# Values estimated by a neural network for known or invented materials

ML-r2SCAN+rVV10 with HSE06 band edges run on antiperovskite Sr3BiN(110) on top of trigonal La2O3(0001) finished: valence-band edge of Sr3BiN above that of La2O3 = 4.23 eV
ML-r2SCAN run on tetragonal La2Pt3AgGe4 (P-4m2) finished: plasma frequency = 4.66 eV